Estimates, from a fitted model

Al(IO3)3 is characterized by a room-temperature ML-estimated highest phonon frequency ω_max of 875 cm-1.
Cd2S3Se6Sr6Zn is characterized by a room-temperature ML-estimated highest phonon frequency ω_max of 269 cm-1.
rhombohedral CaCu4O8 (#166) is characterized by a room-temperature ML-estimated highest phonon frequency ω_max of 647 cm-1.
monoclinic Br2NbO (#5) is characterized by a room-temperature ML-estimated highest phonon frequency ω_max of 737 cm-1.